compound, symmetry, case, functional, remark, result
amorphous Nb0.7Al0.3O2.2 on monolayer WS2, -, -, ML-r²SCAN with hybrid band edges, a learned potential made the glass; this method failed a lab check, electron barrier 0.26 eV
Ra2MnSnO6 (radium manganese tin oxide), "P1, No. 1", -, ML-r2SCAN, -, electron effective mass 1.67 electron masses
monolayer α-In2Se3 (octahedral In down) on Al(111), -, -, ML-r²SCAN+rVV10 with HSE06 band edges, this method failed a lab check, electron barrier -0.44 eV
Li3Ce2AgS6 (lithium cerium silver sulfide), "C2/m, No. 12", -, ML-r2SCAN, -, electronic permittivity 8.3
CsS(011)/cubic ZrO2(111), -, -, ML-r²SCAN+rVV10 with HSE06 band edges, -, valence offset (film less substrate) 3.85 eV
BBiO4, C2/c, "neutral B vacancy, B-rich", ML-r2SCAN, -, formation energy 9.02 eV
amorphous Si98B2 oxynitride with 37% N, -, -, ML-r2SCAN, a learned potential made the glass, static dielectric constant 5.40
"film of Au(111) on TmTl(110), coincidence cell 2", -, -, ML-r²SCAN+rVV10, this method failed a lab check, work of separation 2.71 J/m²
Mg-Ca compound MgCa, "P4/mmm, No. 123", -, ML-r2SCAN, -, phonon-limited resistivity at 300 K 7.9 μΩ cm
LaB6/GaN(000-1) Schottky contact, -, -, ML-r²SCAN with HSE06 band edges, this method failed a lab check, electron barrier 0.98 eV
Sn/β-Ga2O3(-201) Schottky contact, -, -, ML-r²SCAN with HSE06 band edges, this method failed a lab check, electron barrier 0.55 eV
ordered ZnSe0.5S0.5, "P3m1, No. 156", "Ti substituting for Zn (Ti(Zn)), in the growth environment that most promotes this defect", ML-r²SCAN with HSE06 band edges, further charges may be stable, formation energy with Fermi level in mid gap 1.01 eV